Task: estimate the ML-r2SCAN result for Ca5Si3 on InP(110).
Answer: specific interface energy γ_i -0.71 J/m2

Q: What does ML-r2SCAN+U give for Sb2MgMnO6 [P21/c] (remark: without LO-TO splitting)?
A: The top zone-centre optical mode is 700 1/cm.

Task: estimate the ML-r2SCAN on a learned potential's paths result for Vac(Nb) migration in Cr3Si-type Nb3Rh (path: the easiest).
Answer: migration barrier 0.69 eV

Q: What does ML-r2SCAN+rVV10 give for the CsRbSi2Te4 (331) surface [Fmm2]?
A: The VBM depth below vacuum is 4.41 eV.

Q: What does an ML model of the study of adsorption in HSE06+D4 (starting from r2SCAN+rVV10's structures) give for the Al2S3 (114) surface [I41/amd]?
A: The HSE06-D4 adsorption energy of CO is -0.66 eV.

Q: What does ML-r2SCAN give for GaFe4AgSe4S4 [Pc]?
A: The bulk modulus is 32.7 GPa.

Q: What does ML-r2SCAN+rVV10 give for Zr7Sc7Bi4Sb4 [C2]?
A: The shear modulus μ is 47.9 GPa.

Q: What does ML-r2SCAN give for the PdSiSe3 (110) surface [C2/m]?
A: The VBM depth below vacuum is 5.93 eV.